ML-r²SCAN+rVV10 with HSE06 band edges predicts that a Cu(001)/Zr-terminated SrZrO₃(101) stack has a Schottky barrier height for electrons of 1.90 eV.
ML-r²SCAN+rVV10 with HSE06 band edges gives interstitial In in KIn3Cl6 (space group P21/c) (in the growth that favours it most) (remark: further charges may be stable) a formation energy with the Fermi level at midgap of 0.66 eV.
ML-DFT (r2SCAN) predicts that PrAsO4 (space group I41/a) has an average lattice thermal conductivity κL at room temperature without isotope scattering (Boltzmann transport equation, r2SCAN) of 8.3 W/mK.
ML-r²SCAN+rVV10 predicts that melt-quenched amorphous 71SiO₂-16.8Al₂O₃-12.3Li₂O (mol%) (remark: a learned potential made the glass) has an elastic modulus (E) of 76 GPa.
ML-r²SCAN with HSE06 band edges predicts that a Cl dopant on an O site (Cl_O) in hexagonal barium oxide (space group P6₃/mmc, hexagonal) (remark: further charges may be stable) has a (+/0) donor level above the valence band of 3.82 eV.
ML-DFT (r2SCAN) gives the (001) surface of SrS3O10 (space group P21/c) an ionization potential (IP) of 8.88 eV.
ML-HSE06 + spin-orbit coupling gives Al0.375Ga0.625As/Al0.0625Ga0.9375P on GaAs(001) (remark: this method failed a lab check) a ΔEc (second layer relative to the first layer) of -0.30 eV.
ML-DFT (r2SCAN) gives a (001)-oriented surface of tetragonal K₂LaAlF₈ (space group I4/m, tetragonal) an ionization potential (IP) of 7.42 eV.
ML-hybrid DFT (HSE06) gives rhombohedral Li₃AgIn₄Te₄S₄ (space group R3m, rhombohedral) an estimated energy gap of 0.61 eV.
ML-r²SCAN+rVV10 predicts that Na(100) deposited on LiOH(001) (remark: this method failed a lab check) has an interface separation energy of 0.12 J/m2.
ML-r²SCAN+rVV10 gives monoclinic K₂SnSbH (space group P2₁/m, monoclinic) an estimated energy gap of 0.71 eV.
ML-r²SCAN+rVV10 with HSE06 band edges predicts that TiSi₂(001) [Fddd]/Si₂N₂O(100) (remark: this method failed a lab check) has a Schottky barrier height for electrons of 3.68 eV.
ML-r²SCAN with HSE06 band edges predicts that a Se-on-Si antisite (Se_Si) in olivine-type Mg₂SiSe₄ (remark: further charges may be stable) has a (+/0) donor level above the valence band of 0.74 eV.
an ML model of a learned potential gives amorphous germanium aluminum strontium oxynitride (Al/(Ge+Al+Sr) = 0.25, Sr/(Ge+Al+Sr) = 0.14, N/(N+O) = 0.33) a mass density (ρ) of 3.85 g/cm3.
ML-r²SCAN+rVV10 predicts that melt-quenched amorphous Ti₀.₄₃Si₀.₂₃B₀.₂₁Al₀.₁₃O₀.₇₃₂N₀.₇₃₂ (remark: a learned potential made the glass) has an elastic modulus (E) of 141 GPa.
ML-r²SCAN+rVV10 gives amorphous Ti39Si39Mo22 oxide (remark: a learned potential made the glass) an E_form of -2.90 eV/atom.
ML-DFT (r2SCAN) gives tetragonal CaTe₄Zn₂ (space group I4/mmm, tetragonal) a plasma frequency ωp of 4.61 eV.
ML-r²SCAN+rVV10 with HSE06 band edges predicts that CaMg₂N₂(0001) covered by Sr₂B₂O₅(001) has a ΔEv (film relative to the substrate) of -3.38 eV.
ML-DFT (r2SCAN) gives monoclinic CuAs₂ (space group P2₁, monoclinic) a shear elastic modulus of 37.8 GPa.
ML-r²SCAN with HSE06 band edges predicts that a missing Ge atom (v_Ge) in tetragonal zinc germanium phosphide (space group I-42d, tetragonal) (at the defect's most favorable μ limit) (remark: further charges may be stable) has a formation energy with the Fermi level at midgap of 1.87 eV.
ML-r²SCAN+rVV10 gives monoclinic Ba₅YS₆ (space group C2/m, monoclinic) a shear elastic modulus of 30.5 GPa.
ML-HSE06 + spin-orbit coupling gives the GaAsSb (Sb fraction 0.9375)/AlSb interface on a (001) Al₀.₆₂₅Ga₀.₃₇₅Sb substrate (remark: this method failed a lab check) a ΔEc (second layer relative to the first layer) of 0.61 eV.
ML-HSE06 + spin-orbit coupling predicts that the HgCdTe (Hg fraction 0.6875)/MgTe interface on a (001) CdTe substrate (remark: this method failed a lab check) has a ΔEc (second layer relative to the first layer) of 1.72 eV.
ML-hybrid DFT (HSE06) predicts that triclinic Mg₂(NbO₄)(OBr) (space group P-1, triclinic) has an estimated energy gap of 4.31 eV.